Estimated by a model fitted to DFT

Crystal & Functional & Remark & Result \\
\hline
Pd(111) (Fm$\bar{3}$m)/SrCu$_2$O$_2$(100) (I4$_1$/amd) stack & ML-estimated r2SCAN+rVV10 & this method failed a lab check: work of separation & separation work 1.76 J m⁻² \\
LaPd$_3$(100) (Pm$\bar{3}$m)/NbRu(110) (P4/mmm) stack & ML-estimated r2SCAN+rVV10 & - & separation work 4.31 J m⁻² \\
TaN(10$\bar{1}$1) (P$\bar{6}$m2)/ThO$_2$(111) (Fm$\bar{3}$m) stack & ML-estimated r2SCAN+rVV10 & this method failed a lab check: work of separation & separation work 1.96 J m⁻² \\
Ti(0001) in contact with NbC(110) & ML-estimated r2SCAN+rVV10 & this method has passed no lab check, and failed one on pairs that react & ideal work of separation (W$_{sep}$) 5.48 J m⁻² \\
Pm-3m VIr3(111) on Fm-3m Rh2P(111) & ML-estimated r2SCAN+rVV10 & - & separation work 3.51 J m⁻² \\
Bi$_2$Te$_2$S(0001) (R$\bar{3}$m)/YNbO$_4$(010) (C2/c) stack & ML-estimated r2SCAN+rVV10 & - & separation work 0.28 J m⁻² \\
Tl(0001) on TaSi2(0001) (C40 structure) & ML-estimated r2SCAN+rVV10 & this method has passed no lab check, and failed one on pairs that react & ideal work of separation (W$_{sep}$) 1.53 J m⁻² \\
Pnma Co2Si(001) on P-6m2 InSe(0001) & ML-estimated r2SCAN+rVV10 & this method failed a lab check: work of separation & separation work 1.15 J m⁻² \\
P4/nmm BiOI(001) on F-43m InSb(100) & ML-estimated r2SCAN+rVV10 & - & separation work 0.24 J m⁻² \\
Pd$_2$Ge(10$\bar{1}$0) (P$\bar{6}$2m)/Zr$_3$AlN(021) (Cmcm) stack & ML-estimated r2SCAN+rVV10 & - & separation work 3.84 J m⁻² \\
RbSmSe$_2$(10$\bar{1}$4) (R$\bar{3}$m)/AgGaTe$_2$(110) (I$\bar{4}$2d) stack & ML-estimated r2SCAN+rVV10 & - & separation work 0.39 J m⁻² \\
Mo$_3$Al$_2$C(100) (P4$_1$32)/W(100) (Im$\bar{3}$m) stack & ML-estimated r2SCAN+rVV10 & - & separation work 6.48 J m⁻² \\
LaRu$_2$(110) (Fd$\bar{3}$m)/ScGe(010) (Cmcm) stack & ML-estimated r2SCAN+rVV10 & - & separation work 2.86 J m⁻² \\
TaSb$_2$(20$\bar{1}$) (C2/m)/Nd$_2$O$_3$(01$\bar{1}$1) (P$\bar{3}$m1) stack & ML-estimated r2SCAN+rVV10 & this method failed a lab check: work of separation & separation work 1.05 J m⁻² \\
R-3m CdCN2(01-12) on P2/c InTaO4(010) & ML-estimated r2SCAN+rVV10 & - & separation work 1.06 J m⁻² \\
BaAg$_5$(10$\bar{1}$0) (P6/mmm)/SrBi$_2$O$_4$(100) (C2/m) stack & ML-estimated r2SCAN+rVV10 & this method failed a lab check: work of separation & separation work 0.66 J m⁻² \\
Cu$_3$Al(021) (Pmmn)/BaO$_2$(001) (I4/mmm) stack & ML-estimated r2SCAN+rVV10 & this method failed a lab check: work of separation & separation work 1.48 J m⁻² \\
P-6m2 NbN(10-10) on I4/mmm In(110) & ML-estimated r2SCAN+rVV10 & - & separation work 1.36 J m⁻² \\
Hf$_2$Te(100) (C2/m)/NbB$_2$(11$\bar{2}$0) (P6/mmm) stack & ML-estimated r2SCAN+rVV10 & - & separation work 2.6 J m⁻² \\
HoTl(100) (Pm$\bar{3}$m)/BAs(110) (F$\bar{4}$3m) stack & ML-estimated r2SCAN+rVV10 & this method failed a lab check: work of separation & separation work 2.59 J m⁻² \\
Nb$_3$Se$_4$(11$\bar{2}$0) (P6$_3$/m)/In(101) (I4/mmm) stack & ML-estimated r2SCAN+rVV10 & - & separation work 0.76 J m⁻² \\
RbHoSe$_2$(0001) (R$\bar{3}$m)/Ba$_2$PbO$_4$(112) (I4/mmm) stack & ML-estimated r2SCAN+rVV10 & - & separation work 0.62 J m⁻² \\
LaMg$_3$(110) (Fm$\bar{3}$m)/TiRu(110) (Pm$\bar{3}$m) stack & ML-estimated r2SCAN+rVV10 & - & separation work 2.98 J m⁻² \\
K$_3$Sb(0001) (P6$_3$/mmc)/Ba$_2$CaWO$_6$(101) (I4/m) stack & ML-estimated r2SCAN+rVV10 & - & separation work 1.21 J m⁻² \\